ML-r2SCAN+rVV10 with HSE06 band edges predicts that an Ag₃PSe₄(010)/MgTe₂(110) junction has a valence band offset ΔEv (positive if lower in MgTe₂) of -0.14 eV.
ML-r2SCAN+rVV10 with HSE06 band edges gives a cubic CuI(110)/La₂Zr₂O₇(110) junction a valence band offset ΔEv (positive if lower in La₂Zr₂O₇) of 2.35 eV.
ML-r2SCAN with HSE06's shift predicts that a-Se₀.₇₂Sb₀.₁₅Te₀.₁₃ (remark: a learned potential made the glass; this method failed a lab check) has a predicted E_Tauc of 1.02 eV.
ML-r2SCAN predicts that Mg7Cu56GeO64 (Cm) has a predicted VBM–CBM gap of 0.16 eV.